Task: estimate the ML-DFT (r2SCAN) result for Y2Cu3ScAl4 [P-4m2, #115].
Answer: reflectivity (633 nm) 55.9 %

Task: estimate the ML-DFT (r2SCAN) result for Ir4Ag [I4/m].
Answer: reflectivity (633 nm) 73.5 %

Task: estimate the ML-DFT (r2SCAN) result for ordered Y2AuGa0.5Al0.5 [R-3m, #166].
Answer: reflectivity (633 nm) 48.6 %

Q: What does ML-DFT (r2SCAN) give for Ti8ZnAl2 [C2/m]?
A: The reflectivity (633 nm) is 56.0 %.

Task: estimate the ML-DFT (r2SCAN) result for Sc5Pd6Cu [Immm, #71].
Answer: reflectivity (633 nm) 51.4 %

Q: What does ML-DFT (r2SCAN) give for Sc2AgGa2 [P4/mbm]?
A: The reflectivity (633 nm) is 50.5 %.

Q: What does ML-DFT (r2SCAN) give for Fe2TiN3 [P-3m1, #164]?
A: The reflectivity (633 nm) is 46.7 %.

Task: estimate the ML-DFT (r2SCAN) result for NbCu2Mg [Fm-3m, #225].
Answer: reflectivity (633 nm) 50.9 %

Task: estimate the ML-DFT (r2SCAN) result for Ti5Ru6In [P2/m, #10].
Answer: reflectivity (633 nm) 58.4 %

Task: estimate the ML-DFT (r2SCAN) result for Zn5NiAg4Pd [Fmm2, #42].
Answer: reflectivity (633 nm) 70.4 %

Task: estimate the ML-DFT (r2SCAN) result for TiTa5 [P2_1/m, #11].
Answer: reflectivity (633 nm) 57.4 %

Task: estimate the ML-DFT (r2SCAN) result for Nb4C2SbP [P-6m2].
Answer: reflectivity (633 nm) 57.3 %

Q: What does ML-DFT (r2SCAN) give for MgCoGa4 [Pmma, #51]?
A: The reflectivity (633 nm) is 60.7 %.

Task: estimate the ML-DFT (r2SCAN) result for Ca4Mg2Zn3 [C2/m].
Answer: reflectivity (633 nm) 74.5 %

Task: estimate the ML-DFT (r2SCAN) result for La2Rh2Al [Immm].
Answer: reflectivity (633 nm) 49.9 %

Task: estimate the ML-DFT (r2SCAN) result for BaNi2Rh [R-3m, #166].
Answer: reflectivity (633 nm) 57.1 %

Q: What does ML-DFT (r2SCAN) give for Zr5Cu4Pd [P4/mmm, #123]?
A: The reflectivity (633 nm) is 58.1 %.

Q: What does ML-DFT (r2SCAN) give for SrRh9Sn2 [R-3m]?
A: The reflectivity (633 nm) is 68.1 %.

Q: What does ML-DFT (r2SCAN) give for TiMnCo2Ir2Mg2 [P-4m2, #115]?
A: The reflectivity (633 nm) is 53.6 %.

Task: estimate the ML-DFT (r2SCAN) result for SrPd3Te [I4mm, #107].
Answer: reflectivity (633 nm) 45.8 %

Task: estimate the ML-DFT (r2SCAN) result for Pr3MgIn4Rh [C2/m, #12].
Answer: reflectivity (633 nm) 54.4 %

Q: What does ML-DFT (r2SCAN) give for Ti4BTe2 [I4/m]?
A: The reflectivity (633 nm) is 46.3 %.

Task: estimate the ML-DFT (r2SCAN) result for Co4Be3B [Im-3m, #229].
Answer: reflectivity (633 nm) 52.5 %

Q: What does ML-DFT (r2SCAN) give for Ag8GaMn2 [C2/m]?
A: The reflectivity (633 nm) is 72.1 %.

Task: estimate the ML-DFT (r2SCAN) result for La8TeC4SeS2 [P4].
Answer: reflectivity (633 nm) 27.5 %

Q: What does ML-DFT (r2SCAN) give for ZrNb4Ru5 [P4/mmm]?
A: The reflectivity (633 nm) is 51.9 %.

Task: estimate the ML-DFT (r2SCAN) result for Sr3MgAl4 [Pmmn, #59].
Answer: reflectivity (633 nm) 56.3 %

Task: estimate the ML-DFT (r2SCAN) result for VRuPtCu [F-43m, #216].
Answer: reflectivity (633 nm) 65.2 %

Q: What does ML-DFT (r2SCAN) give for ZnYPd2In4 [Amm2, #38]?
A: The reflectivity (633 nm) is 59.3 %.

Q: What does ML-DFT (r2SCAN) give for Nb3Rh [Cmmm, #65]?
A: The reflectivity (633 nm) is 70.2 %.

Task: estimate the ML-DFT (r2SCAN) result for Nb13Ni2Rh2Au [C2/m, #12].
Answer: reflectivity (633 nm) 67.3 %

Q: What does ML-DFT (r2SCAN) give for SrVPtGa [R3m, #160]?
A: The reflectivity (633 nm) is 48.0 %.